Estimates, from a fitted model

# ML-estimated lattice constant a [Å]; ML-estimated average atomic volume [Å³]; ML-estimated highest phonon frequency [cm⁻¹]
L21 MnNi2Si: 5.943, 11.62, 300
ZrCl4O12 (P4/n): 8.40, 14.73, 1100
Ca2ErPdO6 (Fm-3m): 7.95, 12.22, 700
SiNiPt4 (P4/mcc): 4.682, 14.11, 350
Nb2CuS (P63/mmc): 4.068, 15.73, 400
CsTlRb4O4 (I41/a): 9.15, 24.2, 450
Tl4SbSe8 (P63/mmc): 8.72, 28.7, 240
ErPtSn (P4/nmm): 6.92, 21.1, 190
DyB2Ni2 (I4/mmm): 4.103, 12.04, 700
Sr3Mn3Al7Si5 (P63/mmc): 6.012, 18.92, 440
Ca4MnCd (F-43m): 9.99, 32.5, 190
BaPRh (P63/mmc): 5.436, 22.7, 390
Mg0.01Hg0.99Ag2GeSe4 (I-42m): 6.115, 25.8, 290
La6.95Y0.05O12 (R-3): 8.86, 17.09, 540
Ba0.15Sr0.85 (Fm-3m): 7.88, 56.7, 110
Mn3Sb2Te6 (P-31c): 5.079, 28.9, 190